Estimated by a model fitted to DFT

## β-Ga2O3 (C2/m), Ag on Ga's site next to Si on Ga's site
estimated HSE06 results
remark: shallow levels aren't counted
trap level Et − Ev (2+/+): 0.35 eV

## zinc-blende InP (F-43m), S on P's site next to interstitial Cu
ML-HSE06 results
remark: shallow levels aren't counted
trap depth Ec − Et (2+/0): 0.04 eV